Estimates, from a fitted model

ML-estimated formation enthalpy [eV per atom]:
CdF3 (R-3) = -1.9
Rb3SbSe4 = -1.0
TbOF = -4.2
intermetallic YNi4 = -0.36
FeI3 = -0.30
intermetallic V2FePt (Pm-3m) = -0.31
Rb2ZrBr6 = -1.9
AuS2 = -0.02
aluminum bismuth iodide (AlBiI6) = -0.59
KSe = -1.1
intermetallic Li2Ni = -0.02
GaClO = -1.9
GaPd2Fe = -0.45
Cs2SnPb4I4Br10 = -1.0
K6Dy21Se34Br (C2/m) = -2.0
potassium manganese oxide (K2MnO3) = -1.9
intermetallic OsBi3 = 0.12
potassium silver selenide (K3AgSe2) = -1.1
iron arsenide (FeAs3) = -0.21
barium bromide (Ba2Br17) = -0.9
CdCu = -0.04
As0.52P0.48 (Cmce) = -0.02
platinum trifluoride = -1.2
FeB-type zirconium monogermanide = -0.9